Predictions of a model fitted to DFT:

Calculations on interstitial N (N$_\text{i}$) in triphosphorus pentanitride (P$_{3}$N$_{5}$) (No. 58) with ML-r²SCAN+rVV10 with HSE06 band edges (remark: further charges may be stable) yield a donor level (+/0) above E$_{v}$ of 1.62 eV.
Calculations on N on S's site in SiSeS (Cmmm) with ML-r²SCAN+rVV10 with HSE06 band edges (remark: further charges may be stable) yield a donor level (+/0) above E$_{v}$ of 0.32 eV.
Calculations on Zn-site Al (Al$_\text{Zn}$) in ZnBa$_{2}$N$_{2}$ (No. 139) with ML-hybrid DFT (HSE06) (remark: further charges may be stable) yield a donor level (+/0) above E$_{v}$ of 0.97 eV.
Calculations on S-site Br (Br$_\text{S}$) in YDyS$_{2}$F$_{2}$ (No. 129) with ML-r²SCAN with HSE06 band edges (remark: further charges may be stable; 4f levels left out) yield a donor level (+/0) above E$_{v}$ of 2.02 eV.
Calculations on interstitial Ba (Ba$_\text{i}$) in barium zirconate (BaZrO$_{3}$) (No. 87) with ML-r²SCAN with HSE06 band edges (remark: further charges may be stable) yield a donor level (+/0) above E$_{v}$ of 4.59 eV.
With ML-hybrid DFT (HSE06), we obtain for Te-site F (F$_\text{Te}$) in Nb$_{3}$Sb$_{2}$Te$_{5}$ (No. 217) (remark: further charges may be stable) a donor level (+/0) above E$_{v}$ of 0.71 eV.
Calculations on Te-site I (I$_\text{Te}$) in technetium ditelluride (TcTe$_{2}$) (No. 14) with ML-r²SCAN with HSE06 band edges (remark: further charges may be stable) yield a donor level (+/0) above E$_{v}$ of 0.59 eV.
Calculations on F on S's site in HfS2 (P63/mmc) with ML-hybrid DFT (HSE06) (remark: further charges may be stable) yield a donor level (+/0) above E$_{v}$ of 1.86 eV.
Calculations on Mo vacancy in Tc2Mo5W3S20 (P4) with ML-r²SCAN+rVV10 with HSE06 band edges (remark: further charges may be stable) yield a donor level (+/0) above E$_{v}$ of 0.07 eV.
Calculations on a F vacancy (V$_\text{F}$) in LaBa$_{2}$TlF$_{8}$ (No. 119) with ML-hybrid DFT (HSE06) (remark: further charges may be stable) yield a donor level (+/0) above E$_{v}$ of 4.71 eV.
With ML-DD-RSH-CAM, we obtain for an O vacancy (V$_\text{O}$) in tin dioxide (SnO$_{2}$) (No. 58) (remark: further charges may be stable) a donor level (+/0) above E$_{v}$ of 3.49 eV.
Calculations on lead-site terbium in lead zirconate (I4/m) with ML-r²SCAN with HSE06 band edges (remark: further charges may be stable; 4f levels left out) yield a donor level (+/0) above E$_{v}$ of 3.46 eV.
Calculations on an O vacancy (V$_\text{O}$) in yttrium oxynitrate (YO(NO$_{3}$)) (No. 39) with ML-DD-RSH-CAM (remark: further charges may be stable) yield a donor level (+/0) above E$_{v}$ of 3.30 eV.
Calculations on N on Ge's site in Mg2GeSe4 (Pnma) with ML-DD-RSH-CAM (remark: further charges may be stable) yield a donor level (+/0) above E$_{v}$ of 1.33 eV.
With ML-hybrid DFT (HSE06), we obtain for Ba-site Dy (Dy$_\text{Ba}$) in Zr$_{2}$Ba$_{3}$O$_{7}$ (No. 139) (remark: further charges may be stable; 4f levels left out) a donor level (+/0) above E$_{v}$ of 4.75 eV.
Calculations on Se-site Cl (Cl$_\text{Se}$) in AlAsSe$_{3}$ (No. 12) with ML-hybrid DFT (HSE06) (remark: further charges may be stable) yield a donor level (+/0) above E$_{v}$ of 1.03 eV.
Calculations on a Li interstitial (Li$_\text{i}$) in tungsten dinitride (WN$_{2}$) (No. 227) with ML-r²SCAN with HSE06 band edges (remark: further charges may be stable) yield a donor level (+/0) above E$_{v}$ of 1.42 eV.
Calculations on Sc-site Zr (Zr$_\text{Sc}$) in Sc$_{2}$Ba$_{2}$Se$_{5}$ (No. 36) with ML-r²SCAN+rVV10 with HSE06 band edges (remark: further charges may be stable) yield a donor level (+/0) above E$_{v}$ of 1.73 eV.
With ML-r²SCAN with HSE06 band edges, we obtain for N-site P (P$_\text{N}$) in C$_{4}$H$_{12}$Br$_{4}$CuN$_{2}$ (No. 15) (remark: further charges may be stable) a donor level (+/0) above E$_{v}$ of 0.77 eV.
With ML-r²SCAN+rVV10 with HSE06 band edges, we obtain for Te-site Cl (Cl$_\text{Te}$) in Cs$_{2}$Te$_{3}$ (No. 36) (remark: further charges may be stable) a donor level (+/0) above E$_{v}$ of 0.61 eV.
With ML-DD-RSH-CAM, we obtain for interstitial S (S$_\text{i}$) in ordered Zn$_{0.4}$Cd$_{0.6}$S (No. 200) (remark: further charges may be stable) a donor level (+/0) above E$_{v}$ of 0.92 eV.
With ML-r²SCAN with HSE06 band edges, we obtain for Mo on Se's site in Zn2MoO4(SeO3) (P21) (remark: further charges may be stable) a donor level (+/0) above E$_{v}$ of 3.70 eV.
Calculations on O-site S (S$_\text{O}$) in praseodymium oxybromide (PrOBr) (No. 129) with ML-r²SCAN+rVV10 with HSE06 band edges (remark: further charges may be stable; 4f levels left out) yield a donor level (+/0) above E$_{v}$ of 1.01 eV.
With ML-hybrid DFT (HSE06), we obtain for a Co vacancy (V$_\text{Co}$) in IrCoZr$_{2}$Sb$_{2}$ (No. 122) (remark: further charges may be stable) a donor level (+/0) above E$_{v}$ of 1.18 eV.
With ML-DD-RSH-CAM, we obtain for a S vacancy (V$_\text{S}$) in InMnY$_{3}$S$_{7}$ (No. 2) (remark: further charges may be stable) a donor level (+/0) above E$_{v}$ of 1.73 eV.
Calculations on a H-on-C antisite defect (H$_\text{C}$) in C$_{6}$H$_{4}$S$_{4}$ (No. 13) with ML-hybrid DFT (HSE06) (remark: further charges may be stable) yield a donor level (+/0) above E$_{v}$ of 0.63 eV.
Calculations on Ti on In's site in Zn3InGaO6 (R3m) with ML-r²SCAN with HSE06 band edges (remark: further charges may be stable) yield a donor level (+/0) above E$_{v}$ of 2.77 eV.
Calculations on a H interstitial (H$_\text{i}$) in Zn$_{2}$HgSe$_{3}$ (No. 9) with ML-hybrid DFT (HSE06) (remark: further charges may be stable) yield a donor level (+/0) above E$_{v}$ of 1.42 eV.
Calculations on Zn-site Rh (Rh$_\text{Zn}$) in Zn$_{4}$P$_{6}$N$_{12}$S (No. 217) with ML-r²SCAN with HSE06 band edges (remark: further charges may be stable) yield a donor level (+/0) above E$_{v}$ of 1.72 eV.
With ML-hybrid DFT (HSE06), we obtain for As-site Pt (Pt$_\text{As}$) in As$_{2}$SeS$_{2}$ (No. 14) (remark: further charges may be stable) a donor level (+/0) above E$_{v}$ of 0.49 eV.
Calculations on a Se vacancy (V$_\text{Se}$) in RhBeLa$_{3}$Se$_{7}$ (No. 173) with ML-hybrid DFT (HSE06) (remark: further charges may be stable) yield a donor level (+/0) above E$_{v}$ of 1.15 eV.
With ML-hybrid DFT (HSE06), we obtain for Li-site In (In$_\text{Li}$) in octalithium stannate (Li$_{8}$SnO$_{6}$) (No. 148) (remark: further charges may be stable) a donor level (+/0) above E$_{v}$ of 4.14 eV.